Machine-learning estimates (not simulated directly)

| compound | symmetry | case | functional | remark | result |
|---|---|---|---|---|---|
| nickel telluride Ni<sub>5</sub>Te<sub>3</sub> | I4/mcm | - | ML-r²SCAN+rVV10 | - | resistivity times mean free path along worst axis 24.1 ×10⁻¹⁶ Ω m² |
| CaAl2Se4 | Fddd | Ca vacancy, in the growth that favours it most | ML-r²SCAN with HSE06 band edges | further charges may be stable | formation energy with Fermi level at valence band top (charge 0) 2.13 eV |
| gold gallium hydride AuGa<sub>5</sub>H<sub>8</sub> | C2 | - | ML-r²SCAN + spin-orbit coupling | - | valence spin splitting coefficient α 0.1907 eV Å |
| intermetallic YIn | P4/mmm | - | ML-DFT (r2SCAN) | - | sunlight absorbed by an opaque piece 43.7 % |
| Zn<sub>3</sub>GaNi<sub>7</sub>Mo<sub>2</sub>Rh | C2 | - | ML-DFT (r2SCAN) | - | magnetisation 0.057 T |
| Nb<sub>3</sub>Sn (111) [Pm-3n]/Ga<sub>2</sub>O<sub>3</sub> (0001) [R-3c] interface | - | - | ML-r²SCAN+rVV10 | - | shortest distance across 2.14 Å |
| PrSBr | P21/c | at 300 K | ML-r²SCAN+rVV10 | - | median speed (heat carriers) 1.86 km/s |
| Sr2MoWO6 | P-4m2 | - | ML-DFT (r2SCAN) | - | states at Fermi level 0.150 per eV per atom |